# Estimates from a network trained on simulations for real and hypothetical materials

ML-r2SCAN+U predicts that orthorhombic O18 Rb2 Sn2 V7 (space group Imm2) has a 66 component of the elastic stiffness tensor in Voigt notation of 38.6 GPa.
ML-r2SCAN meta-GGA gives orthorhombic Al3 Fe1 Ge4 Sb4 (space group Imm2) a 66 component of the elastic stiffness tensor in Voigt notation of 42.3 GPa.
ML-r2SCAN meta-GGA gives monoclinic Au1 Bi1 Mg3 (space group P2_1/m) a 66 component of the elastic stiffness tensor in Voigt notation of 17.9 GPa.
ML-r2SCAN meta-GGA gives Sr2PdPt7 (space group P-4m2) a 66 component of the elastic stiffness tensor in Voigt notation of 58.8 GPa.
ML-r2SCAN meta-GGA gives tetragonal La6 Mg1 Sc1 (space group P4/mmm) a 66 component of the elastic stiffness tensor in Voigt notation of 22.4 GPa.
ML-r2SCAN meta-GGA predicts that NbZr2Zn (space group P4/mmm) has a 66 component of the elastic stiffness tensor in Voigt notation of 40.8 GPa.
ML-r2SCAN meta-GGA predicts that tetragonal Ga2 Mg8 Sc1 Y3 Zn6 (space group I4/mmm) has a 66 component of the elastic stiffness tensor in Voigt notation of 45.4 GPa.
ML-r2SCAN meta-GGA predicts that La2Ni4Zn5 (space group Fmmm) has a 66 component of the elastic stiffness tensor in Voigt notation of 32.8 GPa.
ML-r2SCAN meta-GGA predicts that tetragonal Pd2 Ta1 Zn1 (space group P4/mmm) has a 66 component of the elastic stiffness tensor in Voigt notation of 51.7 GPa.
ML-r2SCAN meta-GGA gives CaGa2 (space group Aea2) a 66 component of the elastic stiffness tensor in Voigt notation of 44.7 GPa.
ML-r2SCAN meta-GGA predicts that Y8Zn2Ni4BiPd4 (space group Pc) has a 66 component of the elastic stiffness tensor in Voigt notation of 33.5 GPa.
ML-r2SCAN meta-GGA predicts that orthorhombic LiTiO(AsO4) (lithium titanyl arsenate) (space group Pnma) has a 66 component of the elastic stiffness tensor in Voigt notation of 54.3 GPa.